| Crystal | Space group | System | Method | Median speed (heat carriers) [km/s] |
|---|---|---|---|---|
| rhombohedral Na6Sb2TeSe3I4 | R-3m, No. 166 | for T = 300 K | ML-r2SCAN+rVV10 | 1.46 |